These calculated values have been blurred a little, so none is exact

Vanadium substituting for Si next to F substituting for C in 4H-carborundum (No. 186) was studied in approximate DFT-HSE06, where its binding energy (positive if they attract) (F_C(+3) + vanadium_Si(0) → F_C–vanadium_Si(+3)) equals 0.73 eV.

Within approximate DFT-HSE06, the vacancy-La pair (VO–LaZr) in zircon (ZrSiO4) is found to have a binding energy (positive if they attract) (between neutral defects) of 3.67 eV.

Within approximate DFT-HSE06, the Mg-F pair (MgAl–FO) in rhombohedral lanthanum aluminium oxide is found to have a binding energy (positive if they attract) (Fermi level at the conduction band's bottom) of 0.3 eV.

Within approximate DFT-HSE06, the Zr-Ti pair (ZrHf–TiHf) in m-hafnium(IV) oxide is found to have a binding energy (positive if they attract) (between neutral defects) of -0.32 eV.

A tungsten–sulfur divacancy (VW–VS) in 2H-tungsten(IV) sulfide was studied in approximate DFT-HSE06 (remark: a lower state of v_S–v_W(-1) may be missing), where its binding energy (positive if they attract) (Fermi level at mid-gap) equals 1.9 eV.

Within approximate DFT-HSE06, the Mg-Hf pair (MgZn–HfIn) in InGaZnO4 (indium gallium zinc oxide) (No. 10) (an ordered alloy) is found to have a binding energy (positive if they attract) (Hf_In(+1) + Mg_Zn(0) → Hf_In–Mg_Zn(+1)) of 0.26 eV.

Within approximate DFT-HSE06, the Ti-N pair (TiMg–NO) in MgO (magnesium monoxide) (No. 225) is found to have a binding energy (positive if they attract) (N_O(-1) + Ti_Mg(+1) → N_O–Ti_Mg(0)) of 1.5 eV.

The O-Ge pair (O_i–Ge_Y) in cubic yttrium sesquioxide (No. 206) was studied in approximate DFT-HSE06, where its binding energy (positive if they attract) (between neutral defects) equals 1.98 eV.